Surrogate-model predictions

When cubic HoTl(110)/orthorhombic Pd2B(010) is calculated with ML-predicted r2SCAN+rVV10, the work of separation is 2.9 J/m². When Al(111) on NaTaO3(010) (orthorhombic perovskite structure) is calculated with ML-predicted r2SCAN+rVV10 (remark: this method failed a lab check: a work of adhesion's change between two substrates), the work of separation is 0.7 J/m².